Estimates, from a fitted model

# ML-estimated fundamental band gap [electronvolts]
Al₇As₆CdGeSb₃: 1.42
Zn₀.₀₃Ga₀.₉₇P₀.₉₉S₀.₀₁: 2.27
NaP₂S₈Sb₃: 2.15
CdSe0.92S1.08: 1.92
KFe0.04Yb0.96O2: 4.14
Sm1.8Nd0.2VNiO6: 0.95
OsAsS0.2Se0.8 (P21/c): 0.99
CuFeS₁.₉₅Se₀.₀₅: 0.48
MnSe₂Zn: 2.88
Si₀.₉Fe₀.₁O₂: 4.65
Ti0.96Si0.04O2: 3.27
Na2TiSO6: 3.50
Ir₃Nb₂SbSe₁₇Tl₃: 0.90
Cl₃Cs₂I₃Pb₂: 2.17
Tl₂In₁.₂₅Al₀.₇₅SeS₃: 2.34
RbTlS₀.₀₆O₁.₉₄: 2.17
Al₃Cu₀.₇Ag₀.₃Te₅: 1.88
O₄STi: 3.01
Bi₃Ge₄K₃Se₁₆Sr₂: 1.49
LiMgO₄Ta: 4.90
BeZn3Cu3Te4Se3: 1.13
RbTa(PO4)2: 4.61
AgBr₆CeCs₂: 3.01
Ba₁.₄Sr₀.₆MnAg₁.₈₆Se₂O₂: 1.27
Pb1.2Al1.8O4: 4.09
Ho₀.₆Dy₁.₄CdS₄: 2.42
As2S2.9Se0.1: 2.36
Cs₁.₈₄Rb₀.₁₆OsBr₆: 1.52
K3Sb0.99As0.01: 1.07
Fe₄K₆O₉: 2.56
SnH₅CI₂.₀₄Br₀.₉₆P₂: 1.97
AlGaS3: 3.40